Learned estimates of DFT results for materials that may not exist (not simulated directly)

Crystal	Method	Remark	Result
InAsSb (Sb content 18.75%)–In<sub>0.125</sub>Al<sub>0.875</sub>As<sub>0.125</sub>Sb<sub>0.875</sub> heterointerface on GaSb(001)	ML-HSE06 + SOC	this method failed a lab check	VBO (InAs<sub>0.8125</sub>Sb<sub>0.1875</sub> relative to In<sub>0.125</sub>Al<sub>0.875</sub>As<sub>0.125</sub>Sb<sub>0.875</sub>) 0.00 eV
InAlP (In content 56.25%)–AlAsP (P content 18.75%) heterointerface on InP(001)	ML-HSE06 + SOC	this method failed a lab check	VBO (In<sub>0.5625</sub>Al<sub>0.4375</sub>P relative to AlAs<sub>0.8125</sub>P<sub>0.1875</sub>) -0.13 eV
In<sub>0.3125</sub>Ga<sub>0.6875</sub>As<sub>0.0625</sub>Sb<sub>0.9375</sub>–Al<sub>0.75</sub>Ga<sub>0.25</sub>As<sub>0.4375</sub>Sb<sub>0.5625</sub> heterointerface on GaAs(001)	ML-HSE06 + SOC	this method failed a lab check	VBO (In<sub>0.3125</sub>Ga<sub>0.6875</sub>As<sub>0.0625</sub>Sb<sub>0.9375</sub> relative to Al<sub>0.75</sub>Ga<sub>0.25</sub>As<sub>0.4375</sub>Sb<sub>0.5625</sub>) 0.85 eV
InAlAs (In content 25%)–ZnMgSe (Zn content 12.5%) heterointerface on Zn<sub>0.125</sub>Cd<sub>0.875</sub>Se(001)	ML-HSE06 + SOC	this method failed a lab check	VBO (In<sub>0.25</sub>Al<sub>0.75</sub>As relative to Zn<sub>0.125</sub>Mg<sub>0.875</sub>Se) 1.44 eV
GaAs–Al<sub>0.125</sub>Ga<sub>0.875</sub>As<sub>0.9375</sub>P<sub>0.0625</sub> heterointerface on Ge(110)	ML-HSE06 + SOC	this method failed a lab check	VBO (GaAs relative to Al<sub>0.125</sub>Ga<sub>0.875</sub>As<sub>0.9375</sub>P<sub>0.0625</sub>) 0.10 eV
In0.375Al0.625Sb/CdSe0.1875Te0.8125 on MgS0.0625Te0.9375(001)	ML-HSE06 + SOC	this method failed a lab check	VBO (In<sub>0.375</sub>Al<sub>0.625</sub>Sb relative to CdSe<sub>0.1875</sub>Te<sub>0.8125</sub>) 0.58 eV
GaAs0.875P0.125/AlAs0.4375P0.5625 on ZnSe(001)	ML-HSE06 + SOC	this method failed a lab check	VBO (GaAs<sub>0.875</sub>P<sub>0.125</sub> relative to AlAs<sub>0.4375</sub>P<sub>0.5625</sub>) 0.74 eV
InGaAs (In content 75%)–MgSTe (Te content 43.75%) heterointerface on InP(001)	ML-HSE06 + SOC	this method failed a lab check	VBO (In<sub>0.75</sub>Ga<sub>0.25</sub>As relative to MgS<sub>0.5625</sub>Te<sub>0.4375</sub>) 0.90 eV
In<sub>0.375</sub>Al<sub>0.375</sub>Ga<sub>0.25</sub>As<sub>0.8125</sub>P<sub>0.1875</sub>–InAlAs (In content 18.75%) heterointerface on InP(001)	ML-HSE06 + SOC	this method failed a lab check	VBO (In<sub>0.375</sub>Al<sub>0.375</sub>Ga<sub>0.25</sub>As<sub>0.8125</sub>P<sub>0.1875</sub> relative to In<sub>0.1875</sub>Al<sub>0.8125</sub>As) 0.14 eV
GaAlAs (Ga content 50%)–In<sub>0.1875</sub>Al<sub>0.8125</sub>As<sub>0.625</sub>Sb<sub>0.375</sub> heterointerface on InP(001)	ML-HSE06 + SOC	this method failed a lab check	VBO (Ga<sub>0.5</sub>Al<sub>0.5</sub>As relative to In<sub>0.1875</sub>Al<sub>0.8125</sub>As<sub>0.625</sub>Sb<sub>0.375</sub>) -0.12 eV
CdSe–GaAs heterointerface on Si<sub>0.25</sub>Ge<sub>0.75</sub>(001)	ML-HSE06 + SOC	this method failed a lab check	VBO (CdSe relative to GaAs) -0.58 eV
Al0.5625Ga0.4375As/In0.75Al0.25As0.4375P0.5625 on AlAs(001)	ML-HSE06 + SOC	this method failed a lab check	VBO (Al<sub>0.5625</sub>Ga<sub>0.4375</sub>As relative to In<sub>0.75</sub>Al<sub>0.25</sub>As<sub>0.4375</sub>P<sub>0.5625</sub>) -0.09 eV
Ge0.9375Sn0.0625/In0.625Al0.375P on GaAs(110)	ML-HSE06 + SOC	this method failed a lab check	VBO (Ge<sub>0.9375</sub>Sn<sub>0.0625</sub> relative to In<sub>0.625</sub>Al<sub>0.375</sub>P) 1.27 eV
In<sub>0.6875</sub>Al<sub>0.3125</sub>As<sub>0.8125</sub>P<sub>0.1875</sub>–In<sub>0.25</sub>Al<sub>0.6875</sub>Ga<sub>0.0625</sub>As heterointerface on Zn<sub>0.625</sub>Cd<sub>0.375</sub>Se(001)	ML-HSE06 + SOC	this method failed a lab check	VBO (In<sub>0.6875</sub>Al<sub>0.3125</sub>As<sub>0.8125</sub>P<sub>0.1875</sub> relative to In<sub>0.25</sub>Al<sub>0.6875</sub>Ga<sub>0.0625</sub>As) 0.20 eV
GaAs<sub>0.0625</sub>P<sub>0.75</sub>Sb<sub>0.1875</sub>–AlGaP (Al content 68.75%) heterointerface on AlAs<sub>0.5</sub>P<sub>0.5</sub>(110)	ML-HSE06 + SOC	this method failed a lab check	VBO (GaAs<sub>0.0625</sub>P<sub>0.75</sub>Sb<sub>0.1875</sub> relative to Al<sub>0.6875</sub>Ga<sub>0.3125</sub>P) 0.81 eV
GaAsSb (Sb content 43.75%)–InP heterointerface on InAs(001)	ML-HSE06 + SOC	this method failed a lab check	VBO (GaAs<sub>0.5625</sub>Sb<sub>0.4375</sub> relative to InP) 0.70 eV
ZnS0.3125Se0.6875/ZnS0.3125Te0.6875 on MgSe(001)	ML-HSE06 + SOC	this method failed a lab check	VBO (ZnS<sub>0.3125</sub>Se<sub>0.6875</sub> relative to ZnS<sub>0.3125</sub>Te<sub>0.6875</sub>) -0.61 eV
InGaAs (In content 12.5%)–InAlAs (In content 18.75%) heterointerface on InP(001)	ML-HSE06 + SOC	this method failed a lab check	VBO (In<sub>0.125</sub>Ga<sub>0.875</sub>As relative to In<sub>0.1875</sub>Al<sub>0.8125</sub>As) 0.48 eV
Al0.625Ga0.375As0.8125P0.1875/Al0.4375Ga0.5625As on Al0.625Ga0.375P(001)	ML-HSE06 + SOC	this method failed a lab check	VBO (Al<sub>0.625</sub>Ga<sub>0.375</sub>As<sub>0.8125</sub>P<sub>0.1875</sub> relative to Al<sub>0.4375</sub>Ga<sub>0.5625</sub>As) -0.23 eV
In<sub>0.125</sub>Ga<sub>0.875</sub>As<sub>0.8125</sub>P<sub>0.1875</sub>–SiGe (Ge content 3.125%) heterointerface on GaAs(110)	ML-HSE06 + SOC	this method failed a lab check	VBO (In<sub>0.125</sub>Ga<sub>0.875</sub>As<sub>0.8125</sub>P<sub>0.1875</sub> relative to Si<sub>0.96875</sub>Ge<sub>0.03125</sub>) 0.02 eV
Zn0.1875Cd0.8125S/Cd0.8125Mg0.1875S on In0.125Al0.875As(001)	ML-HSE06 + SOC	this method failed a lab check	VBO (Zn<sub>0.1875</sub>Cd<sub>0.8125</sub>S relative to Cd<sub>0.8125</sub>Mg<sub>0.1875</sub>S) 0.12 eV
GaAs–InAs heterointerface on GaAs(001)	ML-HSE06 + SOC	this method failed a lab check	VBO (GaAs relative to InAs) -0.35 eV
InAs0.9375P0.0625/In0.4375Al0.4375Ga0.125As0.1875P0.8125 on InP(001)	ML-HSE06 + SOC	this method failed a lab check	VBO (InAs<sub>0.9375</sub>P<sub>0.0625</sub> relative to In<sub>0.4375</sub>Al<sub>0.4375</sub>Ga<sub>0.125</sub>As<sub>0.1875</sub>P<sub>0.8125</sub>) 0.52 eV
AlAs0.3125Sb0.6875/In0.125Al0.875As0.1875Sb0.8125 on AlP0.75Sb0.25(001)	ML-HSE06 + SOC	this method failed a lab check	VBO (AlAs<sub>0.3125</sub>Sb<sub>0.6875</sub> relative to In<sub>0.125</sub>Al<sub>0.875</sub>As<sub>0.1875</sub>Sb<sub>0.8125</sub>) -0.22 eV
In0.1875Ga0.8125As0.0625Sb0.9375/In0.5625Al0.4375As0.5625Sb0.4375 on InAs(001)	ML-HSE06 + SOC	this method failed a lab check	VBO (In<sub>0.1875</sub>Ga<sub>0.8125</sub>As<sub>0.0625</sub>Sb<sub>0.9375</sub> relative to In<sub>0.5625</sub>Al<sub>0.4375</sub>As<sub>0.5625</sub>Sb<sub>0.4375</sub>) 0.52 eV
In<sub>0.75</sub>Al<sub>0.25</sub>As<sub>0.3125</sub>P<sub>0.125</sub>Sb<sub>0.5625</sub>–ZnMgTe (Zn content 31.25%) heterointerface on CdTe(110)	ML-HSE06 + SOC	this method failed a lab check	VBO (In<sub>0.75</sub>Al<sub>0.25</sub>As<sub>0.3125</sub>P<sub>0.125</sub>Sb<sub>0.5625</sub> relative to Zn<sub>0.3125</sub>Mg<sub>0.6875</sub>Te) 0.96 eV
SiGe (Ge content 18.75%)–SiGe (Ge content 56.25%) heterointerface on Ge(001)	ML-HSE06 + SOC	this method failed a lab check	VBO (Si<sub>0.8125</sub>Ge<sub>0.1875</sub> relative to Si<sub>0.4375</sub>Ge<sub>0.5625</sub>) -0.18 eV
InAsP (P content 81.25%)–In<sub>0.1875</sub>Al<sub>0.8125</sub>Sb<sub>0.4375</sub>P<sub>0.5625</sub> heterointerface on AlAs<sub>0.625</sub>P<sub>0.375</sub>(001)	ML-HSE06 + SOC	this method failed a lab check	VBO (InAs<sub>0.1875</sub>P<sub>0.8125</sub> relative to In<sub>0.1875</sub>Al<sub>0.8125</sub>Sb<sub>0.4375</sub>P<sub>0.5625</sub>) -0.18 eV
In0.1875Al0.6875Ga0.125As0.375P0.625/Si0.4375Ge0.5625 on Ge(110)	ML-HSE06 + SOC	this method failed a lab check	VBO (In<sub>0.1875</sub>Al<sub>0.6875</sub>Ga<sub>0.125</sub>As<sub>0.375</sub>P<sub>0.625</sub> relative to Si<sub>0.4375</sub>Ge<sub>0.5625</sub>) -0.93 eV
SiGe (Ge content 18.75%)–ZnSTe (Te content 43.75%) heterointerface on Si(110)	ML-HSE06 + SOC	this method failed a lab check	VBO (Si<sub>0.8125</sub>Ge<sub>0.1875</sub> relative to ZnS<sub>0.5625</sub>Te<sub>0.4375</sub>) 0.29 eV
GaAs–SiGe (Ge content 84.375%) heterointerface on GaAs(001)	ML-HSE06 + SOC	this method failed a lab check	VBO (GaAs relative to Si<sub>0.15625</sub>Ge<sub>0.84375</sub>) -0.45 eV
In<sub>0.5625</sub>Al<sub>0.1875</sub>Ga<sub>0.25</sub>As–Hg<sub>0.375</sub>Zn<sub>0.125</sub>Cd<sub>0.5</sub>S<sub>0.5</sub>Se<sub>0.5</sub> heterointerface on InP(001)	ML-HSE06 + SOC	this method failed a lab check	VBO (In<sub>0.5625</sub>Al<sub>0.1875</sub>Ga<sub>0.25</sub>As relative to Hg<sub>0.375</sub>Zn<sub>0.125</sub>Cd<sub>0.5</sub>S<sub>0.5</sub>Se<sub>0.5</sub>) 0.61 eV